Approximate values from a learned model for possibly hypothetical materials.

La6NiAg4Ir in R3m by ML-r2SCAN meta-GGA -> plasma frequency 2.84 eV
Ti0.48Hf0.37In0.15O1.93 glass by ML-r2SCAN meta-GGA (remark: a learned potential made the glass) -> static dielectric constant 22.9
Ba3Ag4Pd4 in Immm, neutral Pd monovacancy (VPd), Pd-rich by ML-r2SCAN meta-GGA -> formation energy 0.85 eV
Sr(111) on a LaPO4(001) substrate by ML-r2SCAN+rVV10 with HSE06 band edges -> electron barrier 1.73 eV
amorphous Ge17In13S63Te7 by ML-r2SCAN+rVV10 (remark: a learned potential made the glass) -> Young's modulus 22.1 GPa
Ba3CaNb6Pt2O18 in C2 by ML-r2SCAN meta-GGA -> shear modulus 77 GPa
In0.8Ge0.2O1.6 glass by ML-r2SCAN with HSE06's shift (remark: a learned potential made the glass; this method failed a lab check) -> estimated Tauc gap 2.26 eV
La3PaO7 in Cmcm by ML-r2SCAN meta-GGA -> shear modulus 57 GPa
SrMg(CO3)2 in R-3c, Mg antisite on the Sr site (MgSr) by ML-r2SCAN with HSE06 band edges (remark: further charges may be stable) -> transition level above valence band (+1/0) 1.16 eV
film of a-Hf2B2O7 on 4H-SiC by ML-r2SCAN with hybrid band edges (remark: a learned potential made the glass; this method failed a lab check) -> electron barrier 1.58 eV
Sb in R-3m, dilute Rh dopant by ML-r2SCAN+rVV10 -> heat of solution from its element 0.23 eV
La3PtO7 in Cmcm, (010) surface by ML-r2SCAN meta-GGA -> work function 4.50 eV